Estimates, from a fitted model

Columns: ML-estimated atomic volume [Å³/atom]; ML-estimated highest phonon frequency [cm⁻¹]; ML-estimated Young's modulus [GPa]; ML-estimated bulk modulus [GPa]; ML-estimated formation enthalpy [eV/atom]
Cl3F12SbSm2Te is 18.22 665 32.3 26.0 -2.77
Rb2SbAgCl6 is 30.0 282 22.3 24.8 -1.45
Eu2Al19Ni6 is 16.48 383 165 99 -0.47
YGeNO2 [C2/c, No. 15] is 13.86 899 162 122 -2.30
Fe2SnS3F2 is 17.75 458 70 51 -1.23
Ca2CoSi3O9 is 12.07 1080 115 103 -3.04
Li2CaB2 is 15.85 813 66 44.7 -0.19
Ca2ZnS3 is 21.8 341 81 58 -1.92